crystal	symmetry	system	method	remark	result
monoclinic Nd2SiGeF2	P2/m	-	ML-r²SCAN	-	shear modulus of elasticity 47.2 GPa
monoclinic GeSeS	P21/c	substitutional fluorine impurity at the sulfur site (F(S))	ML-HSE06	further charges may be stable	(+/0) thermodynamic transition level above the valence band edge 1.34 eV
tetragonal VPd6As	P4/mmm	-	ML-r²SCAN	-	predicted band-gap energy 0.00 eV
Ho2O2Se(01-11) with a NiSb(10-11) overlayer	-	-	ML-r2SCAN+rVV10 with HSE06 band edges	this method failed a lab check; 4f levels left out	Schottky barrier Φn 1.46 eV
tetragonal Zr8Cu3Pd12Pt	P4mm	-	ML-r²SCAN	-	shear modulus of elasticity 56 GPa
K3RbSb2F11	C2/m	-	ML-r²SCAN	-	hole effective mass 14.2 m_0
glassy As21Nb56Si23	-	-	ML-r2SCAN+rVV10	a learned potential made the glass	E-modulus 157 GPa
triclinic Mg12SnGeBi4N2(112) surface	P-1	from the bulk band edges	ML-HSE06	-	valence band maximum below the vacuum level 4.20 eV
MgB9N	R-3m	Zr on N's site	ML-HSE06	further charges may be stable	acceptor ionization energy (0/-) 2.20 eV
AgZnSeBr	Pca21	-	ML-HSE06	-	optical permittivity ε_opt 4.87
tetragonal Zr3Ge	P4/mmm	-	ML-r²SCAN	-	shear modulus of elasticity 44.3 GPa
Ag	P63/mmc	dilute Sc solute	ML-r²SCAN	-	enthalpy of dissolution of the solute from its elemental form -0.44 eV